At the ML-HSE level, amorphous Ga21Te79 (remark: a learned potential made the glass) shows an estimated band gap Eg excluding band-tail states of 1.27 eV.

According to ML-r2SCAN+D3, silicon-antimony-sulfur glass (43 at.% Si, 19 at.% Sb and 38 at.% S) (remark: a learned potential made the glass) has an estimated band gap Eg excluding band-tail states of 1.63 eV.

At the ML-HSE level, Y/La-doped Ta2O5 glass (13 cation % Y and 11 cation % La) (remark: a learned potential made the glass) shows an estimated electronic band gap taking tail states into account of 4.73 eV.

At the ML-HSE level, amorphous Mg61Si29Al7Ta3 oxide (remark: a learned potential made the glass) shows an estimated electronic band gap taking tail states into account of 5.16 eV.

At the ML-r²SCAN level, amorphous Ge72Sr28 oxynitride with 35% N (remark: a learned potential made the glass) shows an estimated electronic band gap taking tail states into account of 2.72 eV.

At the ML-r2SCAN+D3 level, thallium-germanium-silicon-sulfur glass (8 at.% Tl, 12 at.% Ge, 39 at.% Si and 41 at.% S) (remark: a learned potential made the glass) shows an estimated band gap Eg excluding band-tail states of 1.82 eV.

At the ML-r2SCAN+D3 level, antimony-selenium-sulfur glass (10 at.% Sb, 32 at.% Se and 58 at.% S) (remark: a learned potential made the glass) shows an estimated band gap Eg excluding band-tail states of 1.68 eV.

According to ML-r²SCAN, Ta-Si-Mg-O glass (cation ratio Ta:Si:Mg = 53:36:11) (remark: a learned potential made the glass) has an estimated electronic band gap taking tail states into account of 3.78 eV.